Wherever a method is named below, the value is a machine-learned estimate of what it would give, not a calculation or measurement. Some random noise has been added.

ML-predicted r2SCAN+rVV10 predicts the work of separation (relaxed separated slabs minus the joined interface, per unit area, with the impurity on its preferred side) for TiN(001) bonded to tungsten carbide-type TaN(10-10) with 1.2e15 atoms/cm² of S in between (remark: this method has passed no lab check, and failed one on pairs that react) to be 0.33 J/m².
For a defect pair in bixbyite Sc2O3 with Bi substituting for O next to a single Ti interstitial, the ML-predicted HSE06 pair binding energy (energy of the isolated neutral defects minus that of the neutral pair) is 3.4 eV.
According to ML-predicted r2SCAN, the segregation energy (final minus initial energy as the dopant leaves the semiconductor interior for the best interface site) for a single S interstitial at the boundary between Ge(001) and a film of amorphous Ga2O3 (remark: an idealized interface; a learned potential made the glass) equals -1.9 eV.
Q: What is the ML-predicted HSE06 neutral binding energy (referenced to the two isolated neutral defects, positive if pairing is favoured) for a defect pair in GaSb with a single Ti interstitial next to the B_Ga substitutional defect? A: 0.7 eV.
The best-site segregation energy that ML-predicted r2SCAN assigns to the Al_i defect at the interface that Si(110) forms with MoN (remark: an idealized interface) is -2.59 eV.
At the ML-predicted HSE06 level, the neutral-pair binding energy (positive when the pair is more stable than its separate neutral parts) for Ge on a host lattice site and Sr occupying one Si site on neighbouring sites in silicon is about 0.4 eV.
For the separation energy per unit area (after relaxation, impurity kept on the side that minimizes the energy) for the interface between K(110) and Ta-ended TaN(0001) (tungsten carbide structure) containing 12.6 atoms/nm² of S (remark: this method has passed no lab check, and failed one on pairs that react), the ML-predicted r2SCAN+rVV10 value is 1.2 J/m2.
If ML-predicted HSE06 is used for a monovacancy with two Se and two P substituted in its first shell in Ge (Fd-3m), the resulting total complex binding energy (summed formation energies of the neutral constituents minus that of the neutral cluster) is about 7.5 eV.
We consider an extra Zn atom between lattice sites at an interface site in the Gd3Si5/SiGe(110) stack (remark: an idealized interface), for which the ML-predicted r2SCAN segregation energy per dopant atom is -2.8 eV.
